Calculated results with some random noise added

Within approximate HSE06, P on Si's site next to Ti on Hf's site in HfSiO4 [I41/amd] is found to have a donor ionization energy (+/0) of 3.69 eV.
Sb on Si's site next to interstitial C in diamond cubic Si [Fd-3m] was studied in approximate HSE06, where its E$_{CBM}$ - E(2+/+) equals 1.05 eV.
Within approximate HSE06, the La$_{\mathrm{Zr}}$–Mg$_{\mathrm{Hf}}$ center in hafnium zirconate [Pc, #7] (ordered arrangement of the alloy atoms) (remark: the host may rearrange around La_Zr–Mg_Hf(0); the host may rearrange around La_Zr–Mg_Hf(-1)) is found to have an E$_{CBM}$ - E(0/−) of 3.93 eV.
Within approximate HSE06, the C$_{\mathrm{N}}$–Vac$_{\mathrm{N}}$ center in wurtzite aluminium nitride is found to have an E$_{CBM}$ - E(3+/2+) of 5.5 eV.
The Ba$_{\mathrm{Hf}}$–S$_{\mathrm{O}}$ center in monoclinic hafnium(IV) oxide was studied in approximate HSE06, where its E$_{CBM}$ - E(2+/0) equals 3.38 eV.